Estimates, from a fitted model

For each compound: ML-estimated band gap [eV]; ML-estimated volume per atom [Å³]; ML-estimated heat conductivity [W/(m K)]; ML-estimated characteristic Debye temperature [K]
CuH<sub>4</sub>N<sub>2</sub>O<sub>8</sub>: 3.35, 10.17, 1.81, 315
BaYb<sub>2</sub>F<sub>8</sub>: 5.13, 13.70, 1.80, 320
Rb2In3AgSe6: 1.71, 31.0, 0.59, 160
Zr<sub>0.92</sub>H<sub>0.08</sub>O<sub>2</sub>: 5.24, 11.26, 4.82, 567
triclinic SrFe(IO<sub>3</sub>)<sub>4</sub> (space group P1): 2.42, 15.22, 1.44, 257
NaSmAs<sub>2</sub>O<sub>6</sub>: 4.25, 14.19, 1.52, 354
Al0.38In0.62P: 2.24, 23.4, 11.9, 356
Eu<sub>2</sub>Ge<sub>2</sub>CuS<sub>6</sub>O: 1.96, 21.7, 1.36, 262
Tl<sub>2</sub>Se<sub>0.7</sub>Te<sub>0.3</sub>Br<sub>6</sub>: 2.07, 32.2, 0.379, 120
cubic Sn<sub>3</sub>Sb<sub>0.1</sub>Ga<sub>3.9</sub> (space group Fd-3m): 0.49, 24.2, 12.8, 223
Ba8Ga2CoO14: 1.73, 16.85, 1.38, 304
monoclinic Ba<sub>2</sub>As<sub>2</sub>S<sub>3</sub>O<sub>2</sub> (space group P2<sub>1</sub>/c): 2.68, 24.0, 1.16, 221
GdRhSe<sub>3</sub>: 0.64, 21.1, 1.81, 246
Ba3IrSe7: 0.97, 28.4, 0.77, 183
RbTiV<sub>0.4</sub>P<sub>0.6</sub>O<sub>5</sub>: 2.84, 14.25, 1.60, 458
orthorhombic Cs<sub>2</sub>ZnGe<sub>3</sub>Te<sub>7.2</sub>S<sub>0.8</sub> (space group P2<sub>1</sub>2<sub>1</sub>2<sub>1</sub>): 1.16, 35.4, 0.57, 140
Ba3Lu2P4S16: 3.36, 24.6, 1.00, 237
RbP<sub>3</sub>Pb<sub>0.3</sub>Ca<sub>0.7</sub>O<sub>9</sub>: 5.52, 15.18, 1.44, 367
Rb4Fe2Hg7Se12: 1.41, 29.5, 0.391, 131
NaCd<sub>4</sub>Sb<sub>3</sub>: 0.33, 28.3, 0.97, 138
K<sub>3</sub>NbS<sub>4</sub>: 3.12, 29.1, 1.25, 201
LiCdBi: 0.06, 25.6, 2.51, 186
NaAg<sub>2</sub>Sb<sub>3</sub>S<sub>6</sub>: 1.74, 23.3, 0.56, 185
InSb<sub>1.84</sub>Bi<sub>0.16</sub>Se<sub>4</sub>Br: 1.33, 27.5, 0.57, 171